Machine-learning estimates, not calculations

Q: What does ML-estimated r2SCAN+rVV10 give for hexagonal MnSb(101̄0) on top of rhombohedral NaErS₂(101̄4) (remark: this method failed a lab check: work of separation)?
A: The work of separation W_sep is 0.45 J m-2.

Task: estimate the ML-estimated r2SCAN+rVV10 result for hexagonal Tm(101̄0) on top of orthorhombic WTe₂(001).
Answer: work of separation W_sep 1.68 J m-2

Task: estimate the ML-estimated r2SCAN+rVV10 result for P-6m2 MoC(10-11) on Pnnm FeP2(001) (remark: this method failed a lab check: work of separation).
Answer: work of separation W_sep 3.62 J m-2

Q: What does ML-estimated r2SCAN+rVV10 give for R-3m MoB2(10-14) on P6/mmm VB2(10-12)?
A: The work of separation W_sep is 3.44 J m-2.

Task: estimate the ML-estimated r2SCAN+rVV10 result for cubic VH₂(111) on top of orthorhombic HfSi(001).
Answer: work of separation W_sep 2.24 J m-2

Task: estimate the ML-estimated r2SCAN+rVV10 result for B35 CoSn(101̄0) on top of cubic MgAg(111).
Answer: work of separation W_sep 2.58 J m-2

Task: estimate the ML-estimated r2SCAN+rVV10 result for GdFeO3-type SrRuO₃(100) on top of tetragonal CoPt(001).
Answer: work of separation W_sep 2.42 J m-2

Q: What does ML-estimated r2SCAN+rVV10 give for C2/m Ni3Sn4(001) on P-3m1 PdTe2(0001)?
A: The work of separation W_sep is 1.22 J m-2.

Q: What does ML-estimated r2SCAN+rVV10 give for B2 PrHg(100) on top of tetragonal Cr₅B₃(001)?
A: The work of separation W_sep is 4 J m-2.

Q: What does ML-estimated r2SCAN+rVV10 give for monoclinic Y₂SiO₅(111̄) on top of SnSe(100) [Pnma]?
A: The work of separation W_sep is 0.58 J m-2.

Task: estimate the ML-estimated r2SCAN+rVV10 result for cubic GaAs(111)B on top of orthorhombic Cs₂S₃(110).
Answer: work of separation W_sep 0.6 J m-2

Task: estimate the ML-estimated r2SCAN+rVV10 result for cubic ZnS(110) on top of hexagonal GaN(112̄0).
Answer: work of separation W_sep 0.64 J m-2

Task: estimate the ML-estimated r2SCAN+rVV10 result for orthorhombic RuB₂(100) on top of D0a Cu₃Al(021).
Answer: work of separation W_sep 3.03 J m-2

Task: estimate the ML-estimated r2SCAN+rVV10 result for pyrite-type PtAs₂(100) on top of cubic KCl(100).
Answer: work of separation W_sep 0.24 J m-2

Q: What does ML-estimated r2SCAN+rVV10 give for tetragonal TiAlN₂(110) [rock salt (100)] on top of cubic NbRuSb(110) (remark: this method failed a lab check: work of separation)?
A: The work of separation W_sep is 1.85 J m-2.

Q: What does ML-estimated r2SCAN+rVV10 give for Ru(0001) on YTaO4(−111) (M′-fergusonite structure) (remark: this method failed a lab check: a work of adhesion's change between two substrates)?
A: The work of separation W_sep is 1.24 J m-2.

Q: What does ML-estimated r2SCAN+rVV10 give for tetragonal Mo₂N(001) on top of CsCl-type VTc(111)?
A: The work of separation W_sep is 4.28 J m-2.

Q: What does ML-estimated r2SCAN+rVV10 give for face-centered cubic Al(111) on top of hexagonal YCu₅(112̄1)?
A: The work of separation W_sep is 2.9 J m-2.

Task: estimate the ML-estimated r2SCAN+rVV10 result for body-centered cubic Nb(110) on top of rhombohedral LaCuO₂(112̄0) (remark: this method failed a lab check: work of separation).
Answer: work of separation W_sep 1.56 J m-2

Q: What does ML-estimated r2SCAN+rVV10 give for Rh(111) on B-ended MgB2(10−14) (aluminium diboride structure) (remark: this method has passed no lab check, and failed one on pairs that react)?
A: The work of separation W_sep is 3.96 J m-2.

Task: estimate the ML-estimated r2SCAN+rVV10 result for tetragonal LaCuOSe(102) on top of cubic BaSnO₃(100).
Answer: work of separation W_sep 1.6 J m-2

Q: What does ML-estimated r2SCAN+rVV10 give for cubic YIr₂(100) on top of hexagonal close-packed Os(0001)?
A: The work of separation W_sep is 4.39 J m-2.

Task: estimate the ML-estimated r2SCAN+rVV10 result for hexagonal Nb₃Te₄(101̄0) on top of TiO₂(101) [I4₁/amd] (remark: this method failed a lab check: work of separation).
Answer: work of separation W_sep 1.25 J m-2

Q: What does ML-estimated r2SCAN+rVV10 give for rhombohedral YOF(0001) on top of orthorhombic SrZnO₂(001)?
A: The work of separation W_sep is 1.51 J m-2.

Q: What does ML-estimated r2SCAN+rVV10 give for tetragonal V₃B₂(110) on top of hexagonal Ti₂GaC(0001)?
A: The work of separation W_sep is 5.42 J m-2.

Task: estimate the ML-estimated r2SCAN+rVV10 result for tetragonal MnIr(101) on top of tetragonal SnO(001) (remark: this method failed a lab check: work of separation).
Answer: work of separation W_sep 1.33 J m-2

Task: estimate the ML-estimated r2SCAN+rVV10 result for rock-salt NbN(100) on top of cubic Mg₃NF₃(100) (remark: this method failed a lab check: work of separation).
Answer: work of separation W_sep 0.82 J m-2

Task: estimate the ML-estimated r2SCAN+rVV10 result for trigonal Ti₂O(0001) on top of trigonal SrZn₂P₂(0001) (remark: this method failed a lab check: work of separation).
Answer: work of separation W_sep 2.77 J m-2

Q: What does ML-estimated r2SCAN+rVV10 give for hexagonal TaB₂(101̄1) on top of orthorhombic HfSi₂(001)?
A: The work of separation W_sep is 2.63 J m-2.

Task: estimate the ML-estimated r2SCAN+rVV10 result for CoAl(110) on top of B-type pentoxide-type Nb₂O₅(110) (remark: this method failed a lab check: a work of adhesion's change between two substrates).
Answer: work of separation W_sep 1.24 J m-2

Task: estimate the ML-estimated r2SCAN+rVV10 result for monoclinic MnPS₃(001) on top of orthorhombic TcP₃(100).
Answer: work of separation W_sep 0.34 J m-2

Q: What does ML-estimated r2SCAN+rVV10 give for Ca(111) on top of orthorhombic perovskite-type SrHfO₃(001) (remark: this method failed a lab check: a work of adhesion's change between two substrates)?
A: The work of separation W_sep is 1.39 J m-2.